# Learned estimates of DFT results for known or invented materials

Q: What does ML-r²SCAN+U+rVV10 give for ScTa4Cu3Pd2O18 (P312)?
A: The log-log slope of magnetic moment versus volume is 0.2.